Surrogate-model predictions

With surrogate r2SCAN, we obtain for interstitial W in the +3 charge state in LaAlO3 (rhombohedral) a hopping barrier for long-range diffusion of 2.27 eV.
With ML-HSE06, we obtain for the first-neighbour pair formed by Ag on the Si sublattice and substitutional P on the Si site in 3C-SiC a neutral complex dissociation energy of 2.05 eV.
With ML-HSE06, we obtain for the Sn_Mo-Y_Mo complex in 2H-MoS2 a neutral-state association energy of 0.23 eV.
Calculations on Ba on the Ge site next to a C atom occupying an O site in rutile GeO2 [P42/mnm] with estimated HSE06 yield a binding energy (positive if they attract) (Fermi level at the conduction band's bottom) of -1.44 eV.
With ML-estimated HSE06, we obtain for Fe on the Al sublattice and one Zn atom in place of a host Al atom on neighbouring sites in α-Al2O3 [R-3c] (remark: shallow levels aren't counted) a 0/-1 thermodynamic level (from VBM) of 1.67 eV.
Calculations on Ge substituting for In in the first coordination shell of the S_O substitutional defect in bixbyite In2O3 [Ia-3] with ML-predicted HSE06 yield a fixed-charge binding energy for Ge_In(+1) + S_O(0) → Ge_In–S_O(+1) of 0.36 eV.
Calculations on Si on La's site next to interstitial Ni in hexagonal La2O3 with estimated HSE06 yield a complex binding energy, Si_La(-1) + Ni_i(-1) → Si_La–Ni_i(-2) of 1.21 eV.
With ML-HSE06, we obtain for Ta on B's site next to interstitial Cr in c-BN a fixed-charge binding energy for Ta_B(0) + Cr_i(0) → Ta_B–Cr_i(0) of 2.33 eV.